Machine-learning estimates, not calculations

## P42/mnm RuO2(100) on Fd-3m MgCu2(111)
ML-predicted r2SCAN+rVV10 results
ideal work of separation: 3.3 J m-2

## TmAu(111)/CoPt(001) stack
ML-predicted r2SCAN+rVV10 results
ideal work of separation: 3.7 J m-2

## K(110)/YTaO4(010) interface
ML-predicted r2SCAN+rVV10 results
remark: this method failed a lab check: a work of adhesion's change between two substrates
ideal work of separation: 0.6 J m-2

## CuAlTe2(001)/SnF3(100) stack
ML-predicted r2SCAN+rVV10 results
ideal work of separation: 1.1 J m-2

## In(001)/WSi2(001) stack
ML-predicted r2SCAN+rVV10 results
ideal work of separation: 1.6 J m-2

## Co(0001)/N-terminated Ta2N(0001) interface
ML-predicted r2SCAN+rVV10 results
remark: this method has passed no lab check, and failed one on pairs that react
ideal work of separation: 2.9 J m-2

## Fd-3m LaNi2(100) on C2/m BaBiO3(010)
ML-predicted r2SCAN+rVV10 results
remark: this method failed a lab check: work of separation
ideal work of separation: 3.3 J m-2

## cubic ZrO2(110)/SnWO4(010) stack
ML-predicted r2SCAN+rVV10 results
ideal work of separation: 1.3 J m-2

## NdZn(110)/Ca2Ta2O7(110) stack
ML-predicted r2SCAN+rVV10 results
remark: this method failed a lab check: work of separation
ideal work of separation: 1.2 J m-2

## P63/mmc Os(10-11) on Fm-3m Cu(111)
ML-predicted r2SCAN+rVV10 results
ideal work of separation: 4.3 J m-2

## BiInO3(100)/SrSnO3(001) stack
ML-predicted r2SCAN+rVV10 results
ideal work of separation: 2.5 J m-2

## K(110) on Ta-ended Ta2B(001) (CuAl2 structure)
ML-predicted r2SCAN+rVV10 results
remark: this method has passed no lab check, and failed one on pairs that react
ideal work of separation: 1.1 J m-2